Surrogate-model predictions

[ML-HSE] monoclinic ordered Hf0.5Zr0.5O2 (#7), complex of titanium replacing hafnium and antimony replacing zirconium (TiHf–SbZr), alloy in an ordered configuration (remark: shallow levels aren't counted): (0/+1) CTL above the VBM = 3.57 eV
[estimated HSE] ZnO, complex of fluorine at an interstitial site and aluminum replacing zinc (F(i)–Al(Zn)) (remark: shallow levels aren't counted): (0/+1) CTL above the VBM = 0.07 eV
[ML-predicted r²SCAN] 4H-SiC, vacancy-mediated hydrogen diffusion on the carbon sublattice, +1 charge state: migration barrier = 2.75 eV
[ML-estimated r²SCAN] anatase TiO2, Sn(i) diffusion, +2 charge state: migration barrier = 1.14 eV
[ML-estimated HSE] 2H-WSe2 (#194), complex of potassium at an interstitial site and iron replacing tungsten (K(i)–Fe(W)): binding energy Eb (energy released on pairing) for Fermi energy at the valence band edge = 0.11 eV
[estimated HSE] MgO (Fm-3m), F on O's site next to interstitial N (remark: shallow levels aren't counted): (0/+1) CTL above the VBM = 2.33 eV
[ML-predicted r²SCAN] cuprite Cu2O, Ru(i) diffusion, +1 charge state: migration barrier = 0.94 eV
[ML-HSE] theta-Al2O3, complex of a vacancy on the aluminum sublattice and carbon replacing aluminum (VAl–CAl): binding energy Eb (energy released on pairing) for C(Al)^{+1} + V(Al)^{-3} → (C(Al)–V(Al))^{-2} = 2.32 eV
[ML-estimated HSE] InGaZnO4 (P2/m), As on O's site next to W on In's site, an ordered alloy: binding energy Eb (energy released on pairing) for As(O)^{+5} + W(In)^{+3} → (As(O)–W(In))^{+8} = -2.86 eV
[estimated HSE] monoclinic HfO2, complex of manganese at an interstitial site and indium replacing hafnium (Mn(i)–In(Hf)) (remark: shallow levels aren't counted): (+3/+4) CTL above the VBM = 0.9 eV
[ML-estimated HSE] cubic BN (#216), complex of yttrium replacing boron and arsenic replacing boron (YB–AsB): binding energy Eb (energy released on pairing) for Fermi energy at mid-gap = 0.2 eV
[estimated HSE] cubic C (#227), complex of a substitutional indium impurity and a substitutional indium impurity (InC–InC): binding energy Eb (energy released on pairing) for neutral pair from neutral constituents = 3.48 eV